Neural-network predictions for known or invented materials.

According to ML-r2SCAN meta-GGA, intermetallic Ti<sub>2</sub>RhZn<sub>3</sub> in Fmmm has a fraction of daylight transmitted by a 10-nm-thick film of 22.6 %.
At the ML-r2SCAN meta-GGA level, intermetallic SrY<sub>11</sub>Ag in C2/m shows a fraction of daylight transmitted by a 10-nm-thick film of 31.6 %.
According to ML-r2SCAN meta-GGA, the cadmium rhodium selenide CdRhSe<sub>4</sub> in C2/m has a fraction of daylight transmitted by a 10-nm-thick film of 26.7 %.
According to ML-r2SCAN meta-GGA, Mg7Zn5 in C2/m has a fraction of daylight transmitted by a 10-nm-thick film of 14.8 %.
According to ML-r2SCAN meta-GGA, filled skutterudite YFe<sub>4</sub>P<sub>12</sub> has a fraction of daylight transmitted by a 10-nm-thick film of 24.4 %.
According to ML-r2SCAN meta-GGA, Y3Ga3NiSnGe in P-62m has a fraction of daylight transmitted by a 10-nm-thick film of 19.6 %.
According to ML-r2SCAN meta-GGA, Mg2Ag2Sn3 in Cmcm has a fraction of daylight transmitted by a 10-nm-thick film of 16.1 %.
At the ML-r2SCAN meta-GGA level, HIrGe2 in Fm-3m shows a fraction of daylight transmitted by a 10-nm-thick film of 31.2 %.
According to ML-r2SCAN+rVV10, the calcium gold zinc antimonide CaAu<sub>2</sub>ZnSb in P4/nmm has a fraction of daylight transmitted by a 10-nm-thick film of 26.3 %.
According to ML-r2SCAN meta-GGA, Ba3AgZr2 in P4/mmm has a fraction of daylight transmitted by a 10-nm-thick film of 33.5 %.
At the ML-r2SCAN meta-GGA level, the hafnium sulfide Hf<sub>3</sub>S<sub>4</sub> in C2/m shows a fraction of daylight transmitted by a 10-nm-thick film of 58.9 %.
At the ML-r2SCAN meta-GGA level, Sc<sub>6</sub>Ag<sub>2</sub>CO in Fm-3m shows a fraction of daylight transmitted by a 10-nm-thick film of 28.9 %.
At the ML-r2SCAN meta-GGA level, the zinc platinum aluminum silicide Zn<sub>3</sub>PtAl<sub>3</sub>Si in R3 shows a fraction of daylight transmitted by a 10-nm-thick film of 12.6 %.
According to ML-r2SCAN meta-GGA, intermetallic LaMg<sub>2</sub>Zn<sub>2</sub> in I4/mmm has a fraction of daylight transmitted by a 10-nm-thick film of 29.9 %.
At the ML-r2SCAN meta-GGA level, the zirconium titanium carbide Zr<sub>4</sub>TiC<sub>2</sub> in Cmcm shows a fraction of daylight transmitted by a 10-nm-thick film of 31.1 %.
At the ML-r2SCAN meta-GGA level, the lanthanum rhodium sulfide La<sub>2</sub>Rh<sub>3</sub>S in R-3m shows a fraction of daylight transmitted by a 10-nm-thick film of 23.9 %.
At the ML-r2SCAN meta-GGA level, intermetallic LaYMg<sub>2</sub>Ag<sub>4</sub> in R-3m shows a fraction of daylight transmitted by a 10-nm-thick film of 40.8 %.
At the ML-r2SCAN meta-GGA level, intermetallic VNiPt<sub>14</sub> in P4/mmm shows a fraction of daylight transmitted by a 10-nm-thick film of 14.6 %.
At the ML-r2SCAN meta-GGA level, intermetallic Mg<sub>6</sub>Ca<sub>5</sub>Zn in Cmmm shows a fraction of daylight transmitted by a 10-nm-thick film of 39.9 %.
According to ML-r2SCAN meta-GGA, Sr<sub>4</sub>Al<sub>2</sub>Ga<sub>3</sub>P<sub>6</sub>Rh<sub>3</sub> in P1 has a fraction of daylight transmitted by a 10-nm-thick film of 40.8 %.
According to ML-r2SCAN meta-GGA, intermetallic Mn<sub>4</sub>IrAl in Amm2 has a fraction of daylight transmitted by a 10-nm-thick film of 20.2 %.
According to ML-r2SCAN meta-GGA, Zr4SeS in P4mm has a fraction of daylight transmitted by a 10-nm-thick film of 26.6 %.
According to ML-r2SCAN meta-GGA, Tm<sub>4</sub>In<sub>3</sub>GaNiBi<sub>3</sub> in Pmm2 has a fraction of daylight transmitted by a 10-nm-thick film of 20.6 %.
At the ML-r2SCAN meta-GGA level, Y3Pd4Ga7 in C2/m shows a fraction of daylight transmitted by a 10-nm-thick film of 26.0 %.